Approximate values: calculated results with some random noise added.

Within the approximate HSE approximation, the E_bind ((N(O)–V(O))• formed from N(O)× + V(O)•, positive if bound) for a N(O)-V(O) pair in quartz-type germanium(IV) oxide (remark: N_O–v_O(+1) has rearranged away from the named sites) takes the value 2.53 eV.
Method: approximate r²SCAN; property: E_bind ((N(O)–Sr(Hf))•••• formed from N(O)•••• + Sr(Hf)×, positive if bound); structure: a N(O)-Sr(Hf) pair in monoclinic hafnium(IV) oxide (P2_1/c) (remark: the host may rearrange around N_O–Sr_Hf(+4); N_O–Sr_Hf(+4) may not be converged; the host may rearrange around Sr_Hf(0)); value: 1.90 eV.
We report the approximate HSE E_bind (EF = Ev + Eg/2, positive if bound) for a Sn(Ga)-Zn(Ga) pair in indium gallium zinc oxide (P2/m, ordered alloy structure) as about 0.68 eV.
In the case of a Li(Al)-Ti(Al) pair in wurtzite aluminium nitride, the E_bind (EF = Ev + Eg/2, positive if bound) from approximate HSE is 1.53 eV.
Approximate HSE E_bind ((Sn(In)–W(In))•••• formed from Sn(In)• + W(In)•••, positive if bound) for a Sn(In)-W(In) pair in bixbyite diindium trioxide (Ia-3): -1.01 eV.
We report the approximate r²SCAN E_bind ((V(Te)–H(i))′ formed from V(Te)× + H(i)′, positive if bound) for a V(Te)-H(i) pair in zinc telluride (F-43m) (remark: the host may rearrange around v_Te–H_i(-1); v_Te–H_i can rearrange into a lower defect; v_Te can rearrange into a lower defect) as 1.63 eV.
